# ML estimates for materials that may not exist

| compound | symmetry | functional | DOS at E_F [per eV per atom] |
|---|---|---|---|
| In4CaSi3 | P213, #198 | ML-r2SCAN | 0.290 |